Surrogate-model predictions

| Compound | Method | Remark | Work of separation per unit area [J m⁻²] |
|---|---|---|---|
| Ru(10-10)/Ta4N5(100) | surrogate r2SCAN+rVV10 | - | 3.79 |
| PdAs2(110)/Pb3O4(100) | surrogate r2SCAN+rVV10 | this method failed a lab check: work of separation | 0.85 |
| CoPt(100)/CaCd2Sb2(01-11) | surrogate r2SCAN+rVV10 | this method failed a lab check: work of separation | 2.45 |
| Ag2F(01-11)/hexagonal Co(0001) | surrogate r2SCAN+rVV10 | - | 1.98 |
| P63/mcm Nb5N6(10-12) on Fm-3m Ag(111) | surrogate r2SCAN+rVV10 | - | 1.49 |
| Ta(110)/Cu3Sn(001) | surrogate r2SCAN+rVV10 | - | 3.28 |
| BaMoO3(100)/CuAl(10-1) | surrogate r2SCAN+rVV10 | - | 1.99 |
| I41/amd Sn(100) on Pnma Nb2C(100) | surrogate r2SCAN+rVV10 | - | 2.88 |
| Ba3SiO5(001)/RbHoO2(10-14) | surrogate r2SCAN+rVV10 | - | 0.95 |
| YMg(110)/MoN(10-10) | surrogate r2SCAN+rVV10 | - | 3.21 |
| P-6m2 WC(10-11) on I4/mcm TlInTe2(100) | surrogate r2SCAN+rVV10 | this method failed a lab check: work of separation | 1.6 |
| Fm-3m Ag(100) on Fm-3m Li2S(110) | surrogate r2SCAN+rVV10 | this method failed a lab check: work of separation | 0.76 |